Rough figures, taken from calculations and perturbed at random.

The approximate r2SCAN+rVV10 with HSE06 band edges ΔEv (Sr3P2O8 relative to RbCl) for the R-3m Sr3P2O8 (0001)/Fm-3m rubidium chloride (100) interface is about 0.6 eV.
If approximate hybrid DFT (HSE06) is used for In on Ge's site next to interstitial O in diamond-cubic Ge (Fd-3m), the resulting E_bind (neutral pair from neutral constituents, energy released on pairing) is 0.1 eV.
Approximate r2SCAN+rVV10 work of interfacial separation per unit area for tungsten (110)/lanthanum oxychloride (001) (matlockite structure) (remark: this method failed a lab check: a work of adhesion's change between two substrates): 0.9 J/m².
Modelling the Si0.5Ge0.5/Si(001) heterojunction with Sb on an interfacial Ge or Si site (1.69×10¹⁴ per cm²) (remark: the alloy is an ordered stand-in) with approximate DFT (r2SCAN), one finds that the energy to transfer the dopant from the Si0.5Ge0.5 interior to the interface is about -0.08 eV.
Question: For monolayer PtSe2 on Ag(110), what is the unrelaxed work of separation W_sep in approximate r2SCAN+rVV10? Answer: about 0.5 J/m².
In the case of P-3m1 BaMg2P2 (10-11) covered by P6_3mc beryllium oxide (10-10), the interface separation energy from approximate r2SCAN+rVV10 is about 0.45 J/m².
The value we adopt for the approximate r2SCAN+rVV10 with HSE06 band edges ΔEc (WSeS relative to PtTeSe) of a vertical tungsten sulfoselenide/PtTeSe heterostructure of monolayers is 0.18 eV.
